According to ML-r²SCAN+rVV10, amorphous La71Mg18Hf11 oxide (remark: a learned potential made the glass) has a formation energy per atom of -3.56 eV per atom. According to ML-r²SCAN+rVV10, a-(Ta₂O₅)₀.₄₁₉(Nb₂O₅)₀.₂₅₆(ZrO₂)₀.₂₉₁(Al₂O₃)₀.₀₃₄ (remark: a learned potential made the glass) has a formation energy per atom of -3.07 eV per atom. According to ML-r²SCAN+rVV10, a-(ZrO₂)₀.₆₃₉(Al₂O₃)₀.₂₄₅(La₂O₃)₀.₁₁₆ (remark: a learned potential made the glass) has a formation energy per atom of -3.55 eV per atom. At the ML-r²SCAN+rVV10 level, amorphous Ta78Ti18Nb4 oxide (remark: a learned potential made the glass) shows a formation energy per atom of -3.07 eV per atom. At the ML-r²SCAN+rVV10 level, a-(Bi₂O₃)₀.₄₄₁(TeO₂)₀.₅(La₂O₃)₀.₀₂₉(SnO₂)₀.₀₂₉ (remark: a learned potential made the glass) shows a formation energy per atom of -1.36 eV per atom. At the ML-r²SCAN+rVV10 level, a-(La₂O₃)₀.₃₄₆(TiO₂)₀.₅₂₉(Al₂O₃)₀.₁₂₅ (remark: a learned potential made the glass) shows a formation energy per atom of -3.56 eV per atom. At the ML-r²SCAN level, a-Ti₃₇Si₁₀N₅₃ (remark: a learned potential made the glass) shows a formation energy per atom of -1.53 eV per atom. At the ML-r²SCAN+rVV10 level, a-Si₇B₆₁C₁₁H₂₁ (at.%, density 2.343 g/cm³) (remark: a learned potential made the glass) shows a formation energy per atom of 0.21 eV per atom.